ML-r²SCAN+rVV10 with HSE06 band edges gives Nb(110) on top of SrF2(110) an electron barrier of 2.54 eV.
ML-r²SCAN+U and HSE06 predicts that calcium chromium fluoride (CaCrF5) (space group Immm, no. 71) has a static dielectric constant of 5.51.